ML-r2SCAN with hybrid band edges predicts that amorphous Si0.8Ba0.2O1.8 on InGaAs2 (remark: a learned potential made the glass; this method failed a lab check) has a conduction band offset (Si0.8Ba0.2O1.8 relative to InGaAs2) of 3.8 eV.
ML-r2SCAN with hybrid band edges predicts that the Si0.6La0.4O1.8–AlGaAs2 interface (remark: a learned potential made the glass; this method failed a lab check) has a conduction band offset (Si0.6La0.4O1.8 relative to AlGaAs2) of 2.2 eV.
ML-r2SCAN with hybrid band edges predicts that the MgO0.61N0.26–GaN interface (remark: a learned potential made the glass; this method failed a lab check) has a conduction band offset (Mg1O0.61N0.26 relative to GaN) of 0.0 eV.
ML-r2SCAN with hybrid band edges gives amorphous Sc0.6Zr0.4O1.7 on InAs (remark: a learned potential made the glass; this method failed a lab check) a conduction band offset (Sc0.6Zr0.4O1.7 relative to InAs) of 3.2 eV.